Estimates for ideal, clean interfaces

crystal & functional & remark & work of separation [J/m²] \\
\hline
RhSi(111) (P213)/Rh2P(111) (Fm-3m) stack & ML-predicted r²SCAN+rVV10 & - & 3.8 \\
HoTl(111) (Pm-3m)/Cr2AlC(0001) (P63/mmc) stack & ML-predicted r²SCAN+rVV10 & - & 3.2 \\
P63/mmc ZrNi3(10-11) on Pnma NiSi(011) & ML-predicted r²SCAN+rVV10 & - & 4.3 \\
P42/mnm MgH2(110) on P42/mnm GeO2(110) & ML-predicted r²SCAN+rVV10 & - & 2.2 \\
V3B2(100) (P4/mbm)/Zr2Si(211) (I4/mcm) stack & ML-predicted r²SCAN+rVV10 & - & 4.2 \\
Fm-3m ScB12(111) on Pm-3m YMg(100) & ML-predicted r²SCAN+rVV10 & - & 4.5 \\
Zr2InN(0001) (P63/mmc)/RbLaS2(0001) (R-3m) stack & ML-predicted r²SCAN+rVV10 & this method failed a lab check: work of separation & 0.3 \\
Nb3Au(100) (Pm-3n)/GeAsSe(001) (Pnna) stack & ML-predicted r²SCAN+rVV10 & this method failed a lab check: work of separation & 2.6 \\
LuIr2(111) (Fd-3m)/AuSn(0001) (P63/mmc) stack & ML-predicted r²SCAN+rVV10 & - & 3.1 \\
V2B3(111) (Cmcm)/NiAl(110) (Pm-3m) stack & ML-predicted r²SCAN+rVV10 & - & 3.2 \\
Mo(110) (Im-3m)/TeO3(01-12) (R-3c) stack & ML-predicted r²SCAN+rVV10 & this method failed a lab check: work of separation & 6.8 \\
CaTi2O4(010) (Cmcm)/Ta(110) (Im-3m) stack & ML-predicted r²SCAN+rVV10 & - & 3 \\
Fd-3m C(100) on I4/mmm Sr4As2O(001) & ML-predicted r²SCAN+rVV10 & - & 0.9 \\
ZrNi3(10-10) (P63/mmc)/Mo(100) (Im-3m) stack & ML-predicted r²SCAN+rVV10 & - & 4.7 \\
Fm-3m Pt(111) on P-3m1 NiTe2(0001) & ML-predicted r²SCAN+rVV10 & - & 2.2 \\
interface between CuPd(110) and MgTiO3(0001) (ilmenite type) & ML-predicted r²SCAN+rVV10 & this method failed a lab check: a work of adhesion's change between two substrates & 1 \\
Cu(111) (Fm-3m)/ZrGe(010) (Pnma) stack & ML-predicted r²SCAN+rVV10 & - & 2.8 \\
Ni3C(01-12) (R-3c)/BaNiO3(11-20) (P63/mmc) stack & ML-predicted r²SCAN+rVV10 & this method failed a lab check: work of separation & 1.9 \\
Ta2Se(001) (P4/nmm)/TaIr3(100) (Pm-3m) stack & ML-predicted r²SCAN+rVV10 & - & 1.7 \\
NbGa3(112) (I4/mmm)/HfSe3(101) (P21/m) stack & ML-predicted r²SCAN+rVV10 & this method failed a lab check: work of separation & 1.1 \\
Pmmn TaNi3(010) on P63/mmc AuSn(0001) & ML-predicted r²SCAN+rVV10 & - & 3.5 \\
V3B4(001) (Immm)/TiRu(100) (Pm-3m) stack & ML-predicted r²SCAN+rVV10 & - & 6.9 \\
SrHBr(001) (P4/nmm)/Pb2ZrTiO6(110) (I4mm) [perovskite (100)] stack & ML-predicted r²SCAN+rVV10 & - & 0.5 \\
Ta2N(11-2-1) (P-31m)/CrO2(100) (P42/mnm) stack & ML-predicted r²SCAN+rVV10 & - & 3.5 \\